A fitted model's guesses for materials that may not exist.

interface between HfGa3 and Si(001) / ML-r²SCAN with HSE06 band edges (remark: this method failed a lab check) / electron barrier 0.32 eV
Fd-3m TiW(110) [bcc (110)] on P4/ncc Sr3SiO5(110) / ML-r²SCAN+rVV10 (remark: this method failed a lab check) / work of separation 1.50 J/m²
LaHgGa (P63mc) / ML-r2SCAN / energy of formation -0.69 eV per atom
CdAl2SiSb4 (I-42m), temperature: 300 / ML-r2SCAN / mean lattice thermal conductivity with one isotope of each element at 300 K by the Boltzmann equation in r2SCAN 13.0 W/(m K)
ScNbRu2 (Fm-3m), (210)-oriented surface / ML-r2SCAN / work function 3.63 eV
Hf0.6Y0.4Po1.8/Si gate stack / ML-r²SCAN with hybrid band edges (remark: a learned potential made the glass; this method failed a lab check) / electron barrier 1.16 eV
Al0.4375Ga0.5625Sb/In0.625Ga0.375As0.75Sb0.25 heterojunction (substrate: InP0.625Sb0.375(001)) / ML-HSE06+SOC (remark: this method failed a lab check) / electron barrier from the first layer into the second -1.15 eV
amorphous SiO2/HfO2 with an oxide layer of 50% Ge and 50% Tl / ML-r2SCAN (remark: a learned potential made the glass; this method failed a lab check; the HfO2 is largely crystalline) / threshold shift -0.807 V
YPd4Ga2 (P42/mnm), (211)-oriented surface / ML-RPBE / adsorption energy of H by RPBE -0.34 eV
monoclinic Ta2O5(100) grown on hexagonal AcCl3(11-20), fit 2 / ML-r²SCAN+rVV10 (remark: this method failed a lab check) / work of separation 0.47 J/m²
Ta3NbFe2Ge3C (Pmm2), (001)-oriented surface / ML-r2SCAN / adsorption energy of H by r2SCAN -0.52 eV
BeAg2SiTe4 (I-4) / ML-r²SCAN+rVV10 / mean lattice thermal conductivity with one isotope of each element at 300 K by the Boltzmann equation in r2SCAN 1.43 W/(m K)
Ir in the Pt matrix (T = 700 K) / ML-r2SCAN / free energy of segregation to grain boundaries 0.05 eV
RhLaO3 (P63/mmc), neutral Va_La defect, lanthanum chemical potential at its upper limit / ML-r2SCAN / defect formation energy 9.89 eV
MgHgCd2Te4 (I-42m) / ML-DD-RSH-CAM with spin-orbit coupling / estimated band gap 1.68 eV
NaScZnSbPS7 (C2/m) / ML-HSEsol / static permittivity 15.7
Rb3FeF6 (Fm-3m) / ML-r²SCAN+U (remark: without LO-TO splitting) / top optical phonon 531 cm⁻¹
Ba4P2Se (I41/amd) / ML-HSE06 / estimated band gap 1.38 eV
RuAl(110) contact to single-layer BiOI / ML-r²SCAN+rVV10 with HSE06 band edges (remark: this method failed a lab check) / electron barrier -0.47 eV
Ta4NiB (P4/mcc), (100) surface / ML-r2SCAN / work function 4.34 eV
URh2B2C (I4/mmm), (100)-oriented surface / ML-r2SCAN / work function 3.90 eV
Sn(100)/CaCO3(10−14) interface / ML-r²SCAN+rVV10 with HSE06 band edges / electron barrier 3.68 eV
Rb3Ca3SbF12 (P42/mnm) / ML-r2SCAN / hole mass 10.8 m_e
Mg6NiFeO8 (Pmmm), (201)-oriented surface / ML-r²SCAN+U / ionization potential 3.35 eV
C8H8CdN6S2 (P21/c), N/S site exchange, charge: 0 / ML-r²SCAN+rVV10 / energy to exchange two nearby atoms 0.50 eV
BaMo4O8(AsO4)2 (I-42m), O_i defect / ML-r²SCAN with HSE06 band edges (remark: further charges may be stable) / transition level above valence band (0/-1) 1.97 eV
a-As0.38Se0.31Te0.14Ga0.09Sb0.08 / ML-r²SCAN+D3 (remark: a learned potential made the glass) / formation energy -0.09 eV/atom
Sr8Y4WTeO24 (C2/m), (001)-oriented surface / ML-r2SCAN / surface energy 1.03 J/m²
RuTaO4 (I41md), (110)-oriented surface / ML-r2SCAN / surface energy 1.53 J/m²
Sn2Ag2WSe5 (P-1) / ML-r2SCAN / energy of formation -0.30 eV per atom
Cr4Si3 (P-1) / ML-r2SCAN / resistivity at 300 K 117 μΩ cm
In(101)/LaGaO3(010) interface / ML-r²SCAN+rVV10 (remark: this method failed a lab check) / work of separation 1.67 J/m²